Compound	Space group	System	Theory	Remark	(0/-) defect level above the top of the valence band [eV]
TiO2	Pca21	Al on Ti's site	ML-r2SCAN with HSE06 band edges	further charges may be stable	0.70
Fe2SiO4F2	Pnma, #62	O_F defect	ML-hybrid DFT (HSE06)	further charges may be stable	1.80
BiInSe3	Pnma	C on Bi's site	ML-hybrid DFT (HSE06)	further charges may be stable	0.63
MgBeSn2As4	I-4	Zn on Sn's site	ML-hybrid DFT (HSE06)	further charges may be stable	0.07
ZnCa2O3	Cmc21, #36	Li_Ca defect	ML-r2SCAN with HSE06 band edges	further charges may be stable	1.13
TaScCa2Sr2O8	P21/c, #14	V_Sc defect	ML-r2SCAN with HSE06 band edges	further charges may be stable	1.32
SnBiSiPS6	R3, #146	Sn_i defect	ML-r2SCAN+rVV10 with HSE06 band edges	further charges may be stable	1.61
MoTe2	R3m, #160	Ta_Mo defect	ML-r2SCAN+rVV10 with HSE06 band edges	further charges may be stable	0.09
ZnCdGe2P4	I-4, #82	Ga_Ge defect	ML-r2SCAN with HSE06 band edges	further charges may be stable	0.02
Mg2C3	C2/m, #12	Al_C defect	ML-hybrid DFT (HSE06)	further charges may be stable	1.03
olivine-type Al2MgS4	-	Fe_Mg defect	ML-hybrid DFT (HSE06)	further charges may be stable	3.46
ReBa2LiN4	P21/m, #11	Mo_Re defect	ML-r2SCAN with HSE06 band edges	further charges may be stable	0.90
BeKPO4	Pna21, #33	N_O defect	ML-r2SCAN with HSE06 band edges	further charges may be stable	3.19
Be4Zn12Te4Se3S9	Pmn21	Se on Te's site	ML-hybrid DFT (HSE06)	further charges may be stable	2.56
GeSe2	I-42d, #122	N_Se defect	ML-hybrid DFT (HSE06)	further charges may be stable	0.54
Si3C2N4	P212121	B on C's site	ML-DFT (r2SCAN)	further charges may be stable	1.85